1. Ca₂BiRhO₆ (space group P2₁/c, No. 14): ML-DFT (r2SCAN) transverse sound speed 3.17 km/s
2. Ag2BiF6 (space group Pnnm): ML-DFT (r2SCAN) transverse sound speed 1.21 km/s